formula	symmetry	case	method	remark	result
NaN3(01-12) with a TiGe2(111) overlayer	-	-	ML-r²SCAN+rVV10 with HSE06 band edges	this method failed a lab check	n-type Schottky barrier 3.2 eV
Zr2YCN2	P4/nmm	one yttrium and one zirconium atom with their lattice sites swapped, charge: 0	ML-DFT-r2SCAN	-	formation energy of a close antisite pair -0.2 eV
Sc	P63/mmc	dilute Ir solute	ML-DFT-r2SCAN	-	ΔH_sol (elemental solute reference) -1.4 eV
Cu5Ge2	Cmcm	-	ML-DFT-r2SCAN	-	formation energy from the elements 0.1 eV per atom